compound  space group  method  remark  result
InAsP (P fraction 0.75)/InGaSb (In fraction 0.5625) heterojunction (substrate: InP(001))  -  ML-HSE06 with spin–orbit coupling  this method failed a lab check  electron barrier from InAs0.25P0.75 into In0.5625Ga0.4375Sb 0.37 eV
PtSn4 on BAs(001)  -  ML-r2SCAN with HSE06 band edges  this method failed a lab check  E_c − E_F at the interface 1.31 eV
melt-quenched amorphous Al0.84Si0.16O1.58  -  an ML model of a learned potential  -  mass density ρ_m 2.82 g/cm3
Sc10V4O25  I-4  ML-r2SCAN+U  -  bulk modulus B_0 160 GPa
Y15Sc5Sn8As8  Cmce  ML-r2SCAN+rVV10  -  modulus of rigidity (G) 46.4 GPa
(La,Ac)O_x-inserted amorphous SiO2/HfO2 (inserted cations: 75% La, 25% Ac)  -  ML-r2SCAN  a learned potential made the glass; this method failed a lab check; the HfO2 is largely crystalline  threshold-voltage change (ΔV_TH) -0.637 V
Fr5Ce2F12  C2/m  ML-r2SCAN+U  -  intraband plasma frequency 0.27 eV
NbVRe  I4mm  ML-r2SCAN+rVV10  -  bulk modulus B_0 258 GPa